# Properties predicted by machine learning for materials that may not exist

ML-DFT (r2SCAN) run on Ag₂Hf [No. 191] finished: mean ε2 over 800–2500 nm (interband only, no Drude term) = 27
ML-DFT (r2SCAN) run on rhombohedral Ti₂CuS₄ finished: mean ε2 over 800–2500 nm (interband only, no Drude term) = 10
ML-DFT (r2SCAN) run on Ni₅USi₃ [No. 62] finished: mean ε2 over 800–2500 nm (interband only, no Drude term) = 43
ML-DFT (r2SCAN) run on TaNb2Fe8Al [P3m1] finished: mean ε2 over 800–2500 nm (interband only, no Drude term) = 52
ML-DFT (r2SCAN) run on ScAgTi [No. 63] finished: mean ε2 over 800–2500 nm (interband only, no Drude term) = 35
ML-DFT (r2SCAN) run on Sc4AsGeC2 [P-6m2] finished: mean ε2 over 800–2500 nm (interband only, no Drude term) = 12
ML-DFT (r2SCAN) run on Y₂SiNiMo₂Rh₇ [No. 1] finished: mean ε2 over 800–2500 nm (interband only, no Drude term) = 51
ML-DFT (r2SCAN) run on NiY₂Ba [No. 63] finished: mean ε2 over 800–2500 nm (interband only, no Drude term) = 32
ML-DFT (r2SCAN) run on Mn₃VTa₂ [No. 123] finished: mean ε2 over 800–2500 nm (interband only, no Drude term) = 20
ML-DFT (r2SCAN) run on Mn₂Cr₃Si₂Pt₂ [No. 194] finished: mean ε2 over 800–2500 nm (interband only, no Drude term) = 30
ML-DFT (r2SCAN) run on AlRh₂La₂ [No. 64] finished: mean ε2 over 800–2500 nm (interband only, no Drude term) = 37
ML-DFT (r2SCAN) run on Zr3SnGe2 [P63/mmc] finished: mean ε2 over 800–2500 nm (interband only, no Drude term) = 29
ML-DFT (r2SCAN) run on B₂BiO₂ [No. 139] finished: mean ε2 over 800–2500 nm (interband only, no Drude term) = 0
ML-DFT (r2SCAN) run on OsTaZr [No. 129] finished: mean ε2 over 800–2500 nm (interband only, no Drude term) = 30
ML-DFT (r2SCAN) run on Zn₈Sr₃Si₃ [No. 12] finished: mean ε2 over 800–2500 nm (interband only, no Drude term) = 31
ML-DFT (r2SCAN) run on Ni₃ZnY₃La₃ [No. 139] finished: mean ε2 over 800–2500 nm (interband only, no Drude term) = 39
ML-DFT (r2SCAN) run on Ba3Ge3Ir2Ru [P4mm] finished: mean ε2 over 800–2500 nm (interband only, no Drude term) = 20
ML-DFT (r2SCAN) run on Bi₄PdZr [No. 12] finished: mean ε2 over 800–2500 nm (interband only, no Drude term) = 46
ML-DFT (r2SCAN) run on Au₈InAl [No. 87] finished: mean ε2 over 800–2500 nm (interband only, no Drude term) = 35
ML-DFT (r2SCAN) run on FeSc2Sn4Ge4 [Immm] finished: mean ε2 over 800–2500 nm (interband only, no Drude term) = 53
ML-DFT (r2SCAN) run on WZn4Ru [F-43m] finished: mean ε2 over 800–2500 nm (interband only, no Drude term) = 29
ML-DFT (r2SCAN) run on BiAg₂Mg₂ [No. 160] finished: mean ε2 over 800–2500 nm (interband only, no Drude term) = 27
ML-DFT (r2SCAN) run on PdPt₂ [No. 139] finished: mean ε2 over 800–2500 nm (interband only, no Drude term) = 57
ML-DFT (r2SCAN) run on Mo₆Al₂ScBa₅ [No. 123] finished: mean ε2 over 800–2500 nm (interband only, no Drude term) = 27